ML estimates for known or invented materials (not calculations)

an ML model of the study of a defect (r²SCAN, against HSE06's band edges) gives H at an interstitial site (H(i)) in monoclinic Pb3Ca2S5O15 in P21/m, no. 11 (remark: further charges may be stable) a ΔEf of the defect at midgap under optimal growth conditions for its formation of 1.18 eV.

an ML model of the study of a defect (r²SCAN+rVV10, against HSE06's band edges) predicts that Pt at an interstitial site (Pt(i)) in monoclinic WSn3O6 in C2/c, no. 15 (remark: further charges may be stable) has a ΔEf of the defect at midgap under optimal growth conditions for its formation of 2.18 eV.

ML-r²SCAN with HSE06 band edges gives Cr on Ag's site in SrAgP in P63/mmc (in the growth that favours it most) (remark: further charges may be stable) a formation energy for EF in the middle of the band gap of 0.77 eV.

ML-r²SCAN with HSE06 band edges predicts that N on Te's site in BiAlTe in P213 (in the growth that favours it most) (remark: further charges may be stable) has a formation energy for EF in the middle of the band gap of 3.34 eV.

ML-r²SCAN+rVV10 with HSE06 band edges predicts that Zr incorporated on the Hf sublattice (ZrHf) in trigonal hafnium disulphide in P-3m1, no. 164 (in the growth limit that most favours this defect) (remark: further charges may be stable) has a formation energy for EF in the middle of the band gap of 0.09 eV.

an ML model of the study of a defect (r²SCAN, against HSE06's band edges) predicts that Si incorporated on the B sublattice (SiB) in monoclinic tetraboron carbide in Cm, no. 8 (remark: further charges may be stable) has a ΔEf of the defect at midgap under optimal growth conditions for its formation of 2.20 eV.

ML-r²SCAN with HSE06 band edges predicts that Zn incorporated on the Ge sublattice (ZnGe) in tetragonal ordered Ge0.5Si0.5S2 in I-4, no. 82 (in the growth limit that most favours this defect) (remark: further charges may be stable) has a formation energy for EF in the middle of the band gap of 1.40 eV.

ML-r²SCAN with HSE06 band edges predicts that interstitial Y in Y2In4Mo4W2O27 in Pbcn (in the growth that favours it most) (remark: further charges may be stable) has a formation energy for EF in the middle of the band gap of 1.23 eV.